Estimates, from a fitted model

Likewise, Pr0.05In1.67As0.26S3 possesses an ML-estimated bulk modulus B of 41.4 GPa.
Likewise, Hf3AlSiO possesses an ML-estimated bulk modulus B of 148 GPa.
Likewise, MgTi2Co3F8 possesses an ML-estimated bulk modulus B of 116 GPa.
Likewise, Na3VO4 possesses an ML-estimated bulk modulus B of 49.0 GPa.
Likewise, CaSc2Zn3P6O22 possesses an ML-estimated bulk modulus B of 109 GPa.
Likewise, CePdPt2 possesses an ML-estimated bulk modulus B of 156 GPa.
Likewise, Ir0.57Co0.43O2 possesses an ML-estimated bulk modulus B of 243 GPa.
Likewise, Mn0.9Cd0.1N0.91 possesses an ML-estimated bulk modulus B of 143 GPa.